Estimates, from a fitted model

compound | ML-estimated room-temperature thermal conductivity [W/(cm K)]
CsCo₂Cl₅ 0.0095
SrAg₂GeSe₄ 0.0051
Fe₀.₃Si₂.₇N₃.₇₁O₀.₂₂ 0.168
Tl₂CrSbS₄ 0.0066
K₂SrO₂ 0.0304
Nb4CuPd2Se13 0.0211
RbBaF₃ 0.0189
Cs₂Y₂AgI₉ 0.00363
Zr₁₀Bi₆Pt₉S₂₂ 0.0174
Gd₀.₉₈Sc₀.₀₂VO₄ 0.080
PbTl₄S₃ 0.0059
K2MnO3 0.0213
CsAlSi₃O₈ 0.0215
CsGd(WO₄)₂ 0.0252
P₁.₉₆V₀.₀₄O₅ 0.0490
Eu₂Ir₂S₇ 0.0434